# Learned estimates of DFT results for materials that may not exist (not first-principles results)

ML-r2SCAN meta-GGA run on a-Ti–Ta–Si–Nb–O (12.8 at.% Ti, 8.7 at.% Ta, 5 at.% Si, 4.7 at.% Nb and 68.9 at.% O) (remark: a learned potential made the glass) finished: zero-frequency dielectric constant = 18.4
ML-r2SCAN meta-GGA run on a-Hf–Zr–O–N (34.2 at.% Hf, 3.4 at.% Zr, 36.8 at.% O and 25.6 at.% N) (remark: a learned potential made the glass) finished: zero-frequency dielectric constant = 24.7
ML-r2SCAN meta-GGA run on a-Zn–Si–Al–O (37.7 at.% Zn, 5.1 at.% Si, 3.7 at.% Al and 53.5 at.% O) (remark: a learned potential made the glass) finished: zero-frequency dielectric constant = 10.9
ML-r2SCAN meta-GGA run on amorphous Ni83W17 oxide (remark: a learned potential made the glass) finished: zero-frequency dielectric constant = 12.1
ML-r2SCAN meta-GGA run on amorphous Sn54Ca46 oxide (remark: a learned potential made the glass) finished: zero-frequency dielectric constant = 13.8
ML-r2SCAN meta-GGA run on a-Ge–Ga–Si–O (26.6 at.% Ge, 6.9 at.% Ga, 1 at.% Si and 65.5 at.% O) (remark: a learned potential made the glass) finished: zero-frequency dielectric constant = 6.56
ML-r2SCAN meta-GGA run on amorphous Si72C28 at 2.800 g/cm³ (remark: a learned potential made the glass) finished: zero-frequency dielectric constant = 18.3
ML-r2SCAN meta-GGA run on amorphous Si63Se30Ga7 oxide (remark: a learned potential made the glass) finished: zero-frequency dielectric constant = 5.04